Surrogate-model predictions

Q: What does ML-r²SCAN+rVV10 give for HfTe3 (001) with a ZrSi2 (001) overlayer?
A: The work of separation (WoS) is 0.75 J m-2.

Task: estimate the ML-r²SCAN+rVV10 result for NbRh3 (100) with a ZrMo2 (111) overlayer.
Answer: work of separation (WoS) 5.35 J m-2

Q: What does ML-r²SCAN+rVV10 give for cubic HfO2 (110) with a VB2 (10-11) overlayer (remark: this method failed a lab check: work of separation)?
A: The work of separation (WoS) is 1.4 J m-2.

Q: What does ML-r²SCAN+rVV10 give for CaGeN2 (110) with a Pr2O2Te (101) overlayer?
A: The work of separation (WoS) is 1.22 J m-2.

Q: What does ML-r²SCAN+rVV10 give for R3m KBrO3(11-20) on Fm-3m KCl(100)?
A: The work of separation (WoS) is 0.24 J m-2.

Task: estimate the ML-r²SCAN+rVV10 result for CdZnTe2 (001) [zincblende (100)] with a NdHg (100) overlayer (remark: this method failed a lab check: work of separation).
Answer: work of separation (WoS) 1.65 J m-2

Task: estimate the ML-r²SCAN+rVV10 result for W (110)/Ti-ended Ti2AlN (0001) (remark: this method has passed no lab check, and failed one on pairs that react).
Answer: interfacial cleavage energy 6.2 J m-2

Task: estimate the ML-r²SCAN+rVV10 result for Pmmn TaNi3(001) on I41/a SrAu2O4(110) (remark: this method failed a lab check: work of separation).
Answer: work of separation (WoS) 3.85 J m-2

Task: estimate the ML-r²SCAN+rVV10 result for TeO3 (01-12) with a Nb (100) overlayer (remark: this method failed a lab check: work of separation).
Answer: work of separation (WoS) 7.6 J m-2

Task: estimate the ML-r²SCAN+rVV10 result for Zn2PN3 (100) with a LaCu2 (0001) overlayer (remark: this method failed a lab check: work of separation).
Answer: work of separation (WoS) 1.93 J m-2

Task: estimate the ML-r²SCAN+rVV10 result for CdF2 (110) with a GaAs (111)B overlayer.
Answer: work of separation (WoS) 0.95 J m-2

Q: What does ML-r²SCAN+rVV10 give for Ca4Sb2O (001) with a SrY2O4 (001) overlayer?
A: The work of separation (WoS) is 0.88 J m-2.